A fitted model's guesses (not first-principles results)

| formula | symmetry | case | method | remark | result |
|---|---|---|---|---|---|
| amorphous SiO2/HfO2 with an oxide layer of 50% Ag and 50% Y | - | - | ML-r2SCAN meta-GGA | a learned potential made the glass; this method failed a lab check; the HfO2 is largely crystalline | ΔVT -0.855 V |
| tetragonal MoSi2(101)/α-B6O(10-11) Schottky contact | - | - | ML-r²SCAN+rVV10 with HSE06 band edges | this method failed a lab check | n-SBH 1.27 eV |
| TiAl3 on 6H-SiC(0001) | - | - | ML-r2SCAN meta-GGA | - | γ_int 1.64 J/m² |
| orthorhombic yttrium gallium sulfide Y3GaS6 | Cmc21 | Zr at the Y position (ZrY) | ML-HSE06 hybrid DFT | further charges may be stable | E(0/+) - E_VBM 2.53 eV |
| Cu2H35C23S5N9 | P21 | - | ML-r²SCAN+rVV10 | - | electron effective mass 13.5 m0 |
| orthorhombic Co3In intermetallic | Cmcm | - | ML-r2SCAN meta-GGA | - | formation energy 0.15 eV atom⁻¹ |
| monoclinic manganese iron chloride Mn3FeCl8 | C2/m | - | ML-r²SCAN+U+rVV10 | without LO-TO splitting | highest optical phonon frequency at Γ 284 cm⁻¹ |
| rhombohedral Sc2TeS2 | R-3m | - | ML-r2SCAN meta-GGA | - | K0 32.1 GPa |
| orthorhombic NbW intermetallic | Cmmm | (131)-oriented surface | ML-r2SCAN meta-GGA | - | WF 4.14 eV |
| bilayer InSbS4 | - | - | ML-r²SCAN+rVV10 | this method failed a lab check | reversible work of separation per unit interface area 0.257 J/m² |
| tetragonal MoO2(100) on tetragonal SnO2(100) | - | - | ML-r²SCAN+rVV10 | this method failed a lab check | work of separation (WoS) 2.67 J/m² |
| monoclinic Cu5VO6(AsO4) | P21/c | - | ML-HSE06, on the structure from r²SCAN | - | high-frequency dielectric constant 4.22 |